ML estimates for materials that may not exist (not simulated directly):

glassy Al77N23 (ρ = 2.482 g/cm³); ML-r²SCAN+rVV10 (remark: a learned potential made the glass); E_form: -0.4 eV/atom
Mn3VS6 in R3; ML-optB86b-vdW; predicted VBM–CBM gap: 0.0 eV